Rough figures, taken from calculations and perturbed at random.

The metastable E_c − ε(4-/3-) obtained with approximate HSE06 for C on O's site next to Mg on Zr's site in monoclinic ZrO2 (P21/c) is about 2.01 eV.
The entry for N on O's site next to a vacancy of Ga in beta-Ga2O3 (C2/m) (remark: N_O–v_Ga(+1) can rearrange into a lower defect; N_O–v_Ga can rearrange into a lower defect) records the approximate HSE06 metastable E_c − ε(0/+) as 0.7 eV.
Turning to Al on Hf's site next to Sr on Hf's site in monoclinic HfO2 (P21/c), the approximate HSE06 metastable E_c − ε(3-/2-) amounts to about 4.24 eV.
With approximate HSE06, the metastable E_c − ε(-/0) for a gallium antisite on the zinc site complexed with a zinc-site vacancy in indium gallium zinc oxide (P2/m, long-range-ordered alloy) is 2.27 eV.
The metastable E_c − ε(0/+) for N on O's site next to N on O's site in HfO2 (Pca21), according to approximate HSE06, is about 3.3 eV.
